| Crystal | Theory | Interface energy [J/m²] |
|---|---|---|
| Nb3Au2 on an indium phosphide (110) substrate | ML-r2SCAN meta-GGA | 0.2 |
| Pd5B2 on a 4H-SiC(000-1) substrate | ML-r2SCAN meta-GGA | 1.3 |